compound	space group	system	functional	remark	result
Ca3Ga2N4	C2/c, No. 15	Ga on the Ca site (Ga_{Ca})	ML-DD-RSH-CAM	further charges may be stable	donor level (+1/0) above Ev 2.47 eV
CaSi7N10	Pc, No. 7	C incorporated on the N sublattice (C_{N})	ML-HSE06	further charges may be stable	acceptor level (0/-1) above Ev 1.87 eV
Ir3Al gate electrode on a-HfSiO4	-	-	ML-r²SCAN	a learned potential made the glass; this method failed a lab check	metal gate effective work function 4.74 eV
(100)-oriented lead hydroxide bromide surface	C2/m, No. 12	-	ML-r2SCAN+rVV10	-	surface energy γ 0.29 J m⁻²
KRb6V4AgO14	Amm2	-	ML-r²SCAN	-	E_form -2.36 eV atom⁻¹
CaMgNb4Ga2CO13	P-1	-	ML-r2SCAN, quasi-harmonic to first order	-	mean linear thermal expansion coefficient at 300 K from r2SCAN 6.8 ×10⁻⁶ K⁻¹
(100)-oriented KLYF surface	P21/c, No. 14	from the bulk band edges	ML-HSE06	-	VBM depth below vacuum 8.91 eV
Sc5Ru19P12	P-62m	-	ML-r²SCAN	-	bulk modulus B0 234 GPa
TaPt2 on Si(110)	-	-	ML-r2SCAN with HSE06 band edges	this method failed a lab check	electron barrier height 0.65 eV
Y2NbGe4Mo2N13	P4mm	-	ML-r²SCAN	-	rigidity modulus 66 GPa
RbPd2F6	Fd-3m, No. 227	-	ML-r²SCAN	-	rigidity modulus 16.0 GPa
CsAlTe3	P21/c, No. 14	-	ML-r²SCAN	without LO-TO splitting	top zone-centre optical mode 353 cm⁻¹